Surrogate-model predictions

Compound & Theory & Remark & Work of separation [J/m^2] \\
\hline
CaS(100) deposited on LiCoO2(10-14) & ML-predicted r2SCAN+rVV10 & - & 0.6 \\
Ta5Si3(211) deposited on V(110) & ML-predicted r2SCAN+rVV10 & - & 4.5 \\
Zr3O(10-11) deposited on Cu2ZnSnS4(100) & ML-predicted r2SCAN+rVV10 & this method failed a lab check: work of separation & 3.5 \\
P4/mmm FePt(101) on Pm-3m RuAl(100) & ML-predicted r2SCAN+rVV10 & - & 4.1 \\
CuAl(11-2) deposited on cubic CdSe(110) & ML-predicted r2SCAN+rVV10 & this method failed a lab check: work of separation & 1.1 \\
F-43m CdS(110) on P-3m1 Mg3Nb6O11(01-12) & ML-predicted r2SCAN+rVV10 & - & 1.3 \\
film of W(110) on TiO2-terminated SrTiO3(001) & ML-predicted r2SCAN+rVV10 & this method failed a lab check: a work of adhesion's change between two substrates & 2.1 \\
CoGa3(001) deposited on Zr5Te6(10-11) & ML-predicted r2SCAN+rVV10 & - & 1.7 \\
Pr(0001) deposited on Pt5Se4(001) & ML-predicted r2SCAN+rVV10 & - & 2.9 \\
C2/c ZrMo2O8(20-1) on Pmn21 Cu2CdSiSe4(010) & ML-predicted r2SCAN+rVV10 & - & 0.5 \\
Aea2 Si2CN4(100) on Fm-3m RbBr(100) & ML-predicted r2SCAN+rVV10 & - & 0.5 \\
CoAl(110) deposited on Ni3P(110) & ML-predicted r2SCAN+rVV10 & - & 3.3 \\